Estimates, from a fitted model

# ML-estimated θ_D [K]; ML-estimated elastic modulus [GPa]; ML-estimated melting point [kelvins]; ML-estimated rigidity modulus [GPa]
HfWDy = 189, 105, 2010, 39.8
Ba₈Ga₈.₇Si₃₇.₃ = 372, 99, 1177, 39.7
CePdSn₃ = 201, 81, 1234, 29.3
NbSn₃ = 226, 111, 1235, 42.2
BaPd₀.₇₃In₁.₂₇P₂ = 259, 81, 1369, 31.8
Na₃MoN₃ = 389, 68, 1033, 26.9
YO₃ = 458, 146, 1578, 56
Ba₂GaCoO₆ = 356, 115, 1493, 44.0
La2Nb2Hg = 189, 75, 1367, 27.6
Ba₂Sc₀.₉₇Nd₀.₀₃CoO₅ = 371, 125, 1921, 47.2
TeF₆ = 179, 18.2, 262, 7.7
Mn₂BC₂ = 652, 276, 1857, 110
CsBCF₆ = 174, 13.3, 427, 5.4
Nb0.8Co0.97Na0.03Sb = 365, 189, 1630, 73
Al1.01Ni0.495Co0.4554Pt0.0396 = 512, 217, 1657, 85
LuMn₃Ag₂ = 253, 105, 1372, 41.0